Estimated by a model fitted to DFT

Compound	Space group	Case	Method	Result
monoclinic HfO2	P21/c	single Li atom replacing Hf paired with one C atom in place of a host O atom at nearest-neighbour distance	surrogate HSE06	E_B (neutral) 8.03 eV
corundum (Al2O3)	-	Be occupying one Al site immediately neighbouring a vacancy on the Al sublattice	ML-predicted HSE06	binding energy for Be_Al(-1) + v_Al(-2) → Be_Al–v_Al(-3) -0.13 eV